Calculated results with some random noise added

| formula | system | theory | (2+/0) CTL below the CBM [eV] |
|---|---|---|---|
| m-HfO2 | Li–N defect pair (Li_{i}–N_{O}) | approximate HSE06 | 4.16 |